Predictions of a model fitted to DFT for materials that may not exist:

With ML-r2SCAN+rVV10 with HSE06 band edges, we obtain for the cubic ScPdSb(100)/cubic Ge(110) heterojunction, lattice match 2 a valence offset (film less substrate) of 0.12 eV.

With ML-r2SCAN+rVV10 with HSE06 band edges, we obtain for the tetragonal LaOBr(001)/orthorhombic ZrGeTe4(010) heterojunction a valence offset (film less substrate) of -2.93 eV.